Estimated by a model fitted to DFT

ML-predicted r2SCAN+rVV10 gives Fe(110) (Im$\bar{3}$m) on a Ru$_{7}$B$_{3}$(11$\bar{2}$0) (P6$_{3}$mc) substrate a work of separation of 5.13 J/m².
ML-predicted r2SCAN+rVV10 gives LaRh$_{2}$(110) (Fd$\bar{3}$m) on a NdGaO$_{3}$(100) (Pnma) substrate (remark: this method failed a lab check: work of separation) a work of separation of 2.23 J/m².
ML-predicted r2SCAN+rVV10 gives ScRh$_{3}$(100) (Pm$\bar{3}$m) on a Ru(10$\bar{1}$1) (P6$_{3}$/mmc) substrate a work of separation of 5.21 J/m².
ML-predicted r2SCAN+rVV10 predicts that YH$_{2}$(111) (Fm$\bar{3}$m) on a Fe$_{4}$N(100) (Pm$\bar{3}$m) substrate has a work of separation of 2.26 J/m².
ML-predicted r2SCAN+rVV10 gives Pt(111) on HfSiO4(100) (zircon structure) (remark: this method failed a lab check: a work of adhesion's change between two substrates) a work of separation of 1.03 J/m².
ML-predicted r2SCAN+rVV10 gives TlSe(211) (I4/mcm) on a Ga$_{2}$O$_{3}$(100) (C2/m) substrate a work of separation of 0.39 J/m².
ML-predicted r2SCAN+rVV10 gives Ta$_{2}$Si(101) (I4/mcm) on a Ta$_{2}$AlC(0001) (P6$_{3}$/mmc) substrate a work of separation of 4.8 J/m².
ML-predicted r2SCAN+rVV10 predicts that La$_{2}$O$_{2}$S(01$\bar{1}$1) (P$\bar{3}$m1) on a LaBO$_{3}$(100) (Pnma) substrate has a work of separation of 0.91 J/m².